Compound	Space group	Case	Functional	Workfunction [eV]
InMo2Si2C	P4/mmm	(312) surface	ML-r2SCAN meta-GGA	4.41
tantalum digermanide(0001) surface	P6₂22	-	ML-DFT (PBEsol)	4.43
Ca3Sn13Hg4Bi4Pt5	P4mm	(001) surface	ML-r2SCAN meta-GGA	4.29
silver vanadium antimonide AgVSb	Pnma	(101) surface plane	ML-DFT (PBEsol)	4.39
Sc4AlN4	P63/mcm	(10-12) surface	ML-r2SCAN meta-GGA	3.15
platinum antimonide PtSb₃	R3̄m	(101̄1) surface plane	ML-r2SCAN+rVV10	4.62
intermetallic CaPd₂Bi₂(116) surface	I4/mmm	-	ML-r2SCAN+rVV10	3.95
intermetallic La₃MoRe₂(131) surface	Cmmm	-	ML-r2SCAN meta-GGA	2.87
InIrO4	I41md	(100) surface	ML-r2SCAN meta-GGA	6.14
zirconium magnesium oxide Zr₆MgO	P1̄	(101̄) surface plane	ML-r2SCAN meta-GGA	3.43
intermetallic SrLa(112) surface	P4/nmm	-	ML-DFT (PBEsol)	2.78
palladium selenide Pd₁₃Se₂	P1̄	(110) surface plane	ML-DFT (PBEsol)	5.00